A fitted model's guesses for materials that may not exist (not simulated directly)

| Crystal | Symmetry | Case | Functional | Remark | E_vac − E_VBM [eV] |
|---|---|---|---|---|---|
| I3 Nb1 O1 | Cm, no. 8 | (130)-oriented surface | ML-r2SCAN | - | 6.15 |
| At1 Li6 P1 S5 | Cc, no. 9 | (101)-oriented surface | ML-r²SCAN+rVV10 | - | 5.50 |
| Ag3 As1 Cr3 O13 | R-3m, no. 166 | (10-11)-oriented surface | ML-r2SCAN | - | 6.74 |
| Ho4 O4 S3 | Amm2, no. 38 | (113)-oriented surface | ML-r2SCAN | 4f levels left out | 4.93 |
| KInAs4 | Fdd2 | (010) surface | ML-r2SCAN | - | 3.70 |
| As3 Rb1 Sn3 | Pnma, no. 62 | (210)-oriented surface | ML-r²SCAN+rVV10 | - | 4.20 |
| Ge1 In2 Na2 O6 | C2/m, no. 12 | (001)-oriented surface | ML-r2SCAN | - | 3.16 |
| Ca1 Cd4 S5 | I-4, no. 82 | (210)-oriented surface | ML-r2SCAN | - | 6.12 |
| Sr3FeSbO7 | I4mm | (100) surface | ML-r²SCAN+U | - | 4.36 |
| In1 Nb3 O9 | P21/c, no. 14 | (011)-oriented surface | ML-r2SCAN | - | 7.37 |
| ordered Mg0.6Hg0.4Te | I-4m2, no. 119 | (001)-oriented surface | ML-r²SCAN+rVV10 | - | 5.71 |
| Al2 Ca1 P2 Te1 | R3m, no. 160 | (10-11)-oriented surface | ML-r2SCAN | - | 4.80 |
| LiK2Ga3F12 | R-3m | (0001) surface | ML-r2SCAN | - | 7.84 |
| MgNiSi2O6 | C2/c | (110) surface | ML-r²SCAN+U | - | 7.37 |
| Mn1 O1 | P63mc, no. 186 | (10-10)-oriented surface | ML-r2SCAN | - | 4.05 |
| Li2AgIn4Al5F30 | P-3 | (10-11) surface | ML-r2SCAN | - | 7.49 |
| O4 S1 Zn5 | P3m1, no. 156 | (11-20)-oriented surface | ML-r²SCAN+rVV10 | - | 6.00 |
| GaC5NH5I3 | P-1 | (110) surface | ML-r2SCAN | - | 6.24 |
| Fe1 O3 Ti1 | C2/m, no. 12 | (100)-oriented surface | ML-r2SCAN | - | 3.96 |
| Br1 Cu4 F1 N2 O1 Se5 Y4 | P-1, no. 2 | (021)-oriented surface | ML-r²SCAN+rVV10 | - | 5.05 |
| VO(ReO4) | Cc | (010) surface | ML-r²SCAN+U+rVV10 | - | 6.65 |
| 2H-CuCrO2 | - | (10-12)-oriented surface | ML-r2SCAN | - | 4.53 |
| shirokshinite (K0.5Na0.5MgSi2O5F) | - | (20-1)-oriented surface | ML-PBEsol | - | 6.12 |
| Ga2 K1 O6 V1 | C2/c, no. 15 | (11-1)-oriented surface | ML-r2SCAN | - | 6.40 |
| O6 Si1 Ti2 | I-4, no. 82 | (121)-oriented surface | ML-r2SCAN | - | 7.99 |
| Li9 P8 Rb1 Sr7 | P-1, no. 2 | (01-1)-oriented surface | ML-r²SCAN+rVV10 | - | 2.75 |
| Li1 Sb1 Te2 | Fd-3m, no. 227 | (211)-oriented surface | ML-r²SCAN+rVV10 | - | 4.83 |
| As2 Ga1 N3 O2 | P-1, no. 2 | (01-1)-oriented surface | ML-r2SCAN | - | 6.21 |
| Br6 Pb1 Pt1 | C2/c, no. 15 | (132)-oriented surface | ML-r²SCAN+rVV10 | - | 6.94 |
| H14PdC14O9 | P-3m1 | (01-13) surface | ML-r²SCAN+rVV10 | - | 5.85 |
| Al1 H12 Ir1 Y2 | I-42d, no. 122 | (110)-oriented surface | ML-r2SCAN | - | 6.12 |
| As1 B1 O3 Ra3 | P2/c, no. 13 | (11-1)-oriented surface | ML-r²SCAN+rVV10 | - | 2.36 |